Estimated by a model fitted to DFT

| crystal | system | method | binding energy in the neutral charge state [eV] |
|---|---|---|---|
| α-quartz SiO2 | F_O-Li_i pair | estimated HSE06 | 4.28 |